crystal & symmetry & method & CIELAB lightness L* \\
\hline
TcPd2O2 & P42/mmc & ML-r2SCAN & 74 \\
Bi$_{4}$Ag$_{3}$Au & Pmm2 & ML-r2SCAN & 85 \\
La$_{3}$AlSn & C2/m & ML-r2SCAN & 79 \\
Y$_{4}$GaSe$_{2}$S & P2/m & ML-r2SCAN & 65 \\
Ho$_{2}$PtGa & P2$_{1}$/m & ML-r2SCAN & 79 \\
Mg$_{40}$Ga$_{3}$Co$_{2}$Ag$_{15}$ & Pm & ML-r2SCAN & 90 \\
CaPt$_{4}$Al$_{6}$ & P6$_{3}$/mmc & ML-r2SCAN & 82 \\
TiRhIrGa & F$\bar{4}$3m & ML-r2SCAN & 75 \\
PdGaAg$_{2}$ & P6$_{3}$/mmc & ML-r2SCAN & 84 \\
Sr$_{3}$Ge$_{4}$ & Immm & ML-r2SCAN & 65 \\
WNiRh$_{2}$ & I4/mmm & ML-r2SCAN & 82 \\
Zr$_{6}$MnCo$_{6}$Au & I4/mmm & ML-r2SCAN & 77 \\
dihafnium selenide & Pnma & ML-r2SCAN & 76 \\
Pr$_{2}$Ru$_{5}$ZnTa$_{2}$ & P4/mbm & ML-r2SCAN & 78 \\
Zr6CeFe5 & Immm & ML-r2SCAN & 78 \\
BaCa10La4Mn2Ni15 & Fmmm & ML-r2SCAN & 77 \\
TiWIr$_{6}$ & P$\bar{6}$m2 & ML-r2SCAN & 82 \\
Sr$_{5}$LaMg$_{14}$ZrAu & P$\bar{1}$ & ML-r2SCAN & 84 \\
Y2ZrHfP4 & P2/m & ML-r2SCAN & 63 \\
CaY$_{2}$ScCo & P4/mmm & ML-r2SCAN & 78 \\
Zr$_{4}$Rh$_{3}$Pt & Pm & ML-r2SCAN & 77 \\
Hf$_{3}$Ag$_{9}$Te$_{2}$AsPd$_{8}$ & C2/m & ML-r2SCAN & 76 \\
V$_{2}$Rh$_{3}$B$_{5}$ & Imm2 & ML-r2SCAN & 80 \\
Ni$_{5}$Zn$_{4}$Ga & P4/mmm & ML-r2SCAN & 78 \\
YAu$_{3}$ & P6$_{3}$/mmc & ML-r2SCAN & 83 \\
Ti$_{2}$VMo$_{6}$ & C2/m & ML-r2SCAN & 82 \\
Tc$_{4}$InAl & C2/m & ML-r2SCAN & 80 \\
ScAl$_{5}$ & R$\bar{3}$c & ML-r2SCAN & 87 \\
Hf$_{5}$Zn$_{3}$SiNi$_{2}$Au & R$\bar{3}$m & ML-r2SCAN & 78 \\
Ti$_{2}$NiZn & R3 & ML-r2SCAN & 77 \\
RuAu$_{2}$Zn$_{6}$ & C2/m & ML-r2SCAN & 81 \\
Ca$_{3}$Y$_{8}$B$_{2}$N$_{10}$ & P1 & ML-r2SCAN & 47 \\